Estimated by a model fitted to DFT

* wurtzite AlN, Ga_Al-Ga_N complex: ML-estimated HSE06 (remark: shallow levels aren't counted) +3/+2 charge-state transition energy above the VBM 0.94 eV
* polar orthorhombic HfO2 (Pca21), Cd on the Hf site next to Cu substituting for Hf: ML-HSE06 binding energy (Fermi level at the conduction band's bottom) -0.62 eV
* α-quartz GeO2 (P3121), complex of Na substituting for Ge and the Ta_Ge substitutional defect at nearest-neighbour separation: ML-estimated HSE06 binding energy (positive if they attract) (between neutral defects) 5.08 eV
* Si-I, nearest-neighbor pair of a N atom at an interstitial site and Mg substituting for Si: ML-estimated HSE06 association energy for Mg_Si(-1) + N_i(0) → Mg_Si–N_i(-1) 1.78 eV
* bixbyite In2O3 (Ia-3), Ga at a site normally held by In adjacent to Se at a site normally held by O: ML-estimated HSE06 binding energy (positive if they attract) (Ga_In(0) + Se_O(+2) → Ga_In–Se_O(+2)) 0.79 eV
* β-Ga2O3 (C2/m), interstitial Ga atom as a nearest neighbour of the K interstitial: ML-estimated HSE06 binding energy for all-neutral constituents -0.17 eV
* rock-salt MgO, sodium at a magnesium site paired with tin at a magnesium site: surrogate HSE06 (remark: shallow levels aren't counted) +1/-1 level relative to the VBM 4.94 eV
* orthorhombic Si2N2O, one Cr atom in an interstitial position in the first coordination shell of the Re_Si substitutional defect: ML-HSE06 complex binding energy for total charge +3 -1.08 eV
* θ-Al2O3, Hf replacing an Al atom paired with Se substituting for O: surrogate HSE06 binding energy of the pair in charge state 0 0.38 eV
* In0.5Ga0.5As, with In and Ga in alternate (001) planes (the real alloy is mostly random), carbon on the arsenic site paired with rhenium in place of one indium atom: surrogate HSE06 charge-conserving binding energy for C_As(-1) + Re_In(+1) → C_As–Re_In(0) 0.32 eV
* zinc-blende GaAs (F-43m), K at a Ga site paired with a Mg atom occupying a Ga site: ML-predicted HSE06 binding energy (positive if they attract) (K_Ga(-1) + Mg_Ga(-1) → K_Ga–Mg_Ga(-2)) -0.08 eV
* hafnon, HfSiO4, Cu at an interstitial site and F substituting for O side by side: estimated HSE06 (remark: shallow levels aren't counted) CBM-referenced depth of ε(+3/+2) 5.55 eV
* monoclinic ZrO2, nearest-neighbor pair of a Cu interstitial and F replacing an O atom: ML-estimated HSE06 energy released by the reaction F_O(+1) + Cu_i(+2) → F_O–Cu_i(+3) -0.35 eV
* crystalline InGaZnO4, with Ga and Zn ordered in rows, single O interstitial and Si on the Ga sublattice side by side: estimated HSE06 E_B (neutral) 0.47 eV
* cuprite (cuprous oxide), Mg on the Cu site paired with an interstitial vanadium atom: ML-predicted HSE06 hybrid DFT pairing energy (Mg_{Cu}× + vanadiumᵢ• -> (Mg_{Cu}-vanadiumᵢ)•, energy released on pairing) 1.07 eV
* 2H-WS2 (P63/mmc), vacancy left by a missing W atom with Y occupying one W site as its nearest neighbour: ML-predicted HSE06 (remark: shallow levels aren't counted) ε(0/-1) referenced to the valence band edge 0.47 eV